Machine-learning estimates, not calculations

{"formula": "wurtzite gallium nitride", "case": "As–Ca complex (As_Ga–Ca_Ga)", "xc": "ML-predicted HSE06", "binding energy (positive if they attract) (As_Ga(0) + Ca_Ga(-1) → As_Ga–Ca_Ga(-1)) [eV]": 0.35}
{"formula": "ferroelectric orthorhombic hafnium oxide", "case": "Sc–Li complex (Sc_Hf–Li_i)", "xc": "ML-estimated HSE06", "binding energy (positive if they attract) (Sc_Hf(-1) + Li_i(+1) → Sc_Hf–Li_i(0)) [eV]": 0.46}
{"formula": "InGaZnO4", "sg": "P2/m", "case": "Si on Ga's site next to Sr on Ga's site, an ordered alloy", "xc": "ML-HSE06", "binding energy (positive if they attract) (Si_Ga(+1) + Sr_Ga(0) → Si_Ga–Sr_Ga(+1)) [eV]": 0.42}
{"formula": "4H-SiC", "sg": "P63mc", "case": "B on C's site next to interstitial N", "xc": "ML-HSE06", "remark": "shallow levels aren't counted", "transition level above valence band (-1/-2) [eV]": 2.86}
{"formula": "zinc-blende ZnS", "sg": "F-43m, no. 216", "case": "vacancy-assisted diffusion of substitutional Hf on Zn sites, neutral charge state", "xc": "ML-predicted r2SCAN", "migration barrier [eV]": 1.57}
{"formula": "θ-alumina", "sg": "C2/m, no. 12", "case": "diffusion of interstitial Cu, 2+ charge state", "xc": "ML-r2SCAN", "migration barrier [eV]": 0.31}
{"formula": "β-gallium oxide", "sg": "C2/m, no. 12", "case": "Sn–W complex (Sn_Ga–W_Ga)", "xc": "ML-estimated HSE06", "remark": "shallow levels aren't counted", "transition level above valence band (+2/+1) [eV]": 3.23}
{"formula": "cubic zinc selenide", "case": "C–Mo complex (C_Se–Mo_Zn)", "xc": "ML-estimated HSE06", "binding energy (positive if they attract) (between neutral defects) [eV]": 2.66}